Estimates for ideal, clean interfaces

When SrCaSi(100) grown on ZnTiO$_{3}$(0001) is calculated with surrogate r2SCAN+rVV10, the work of separation is 2.2 J m⁻².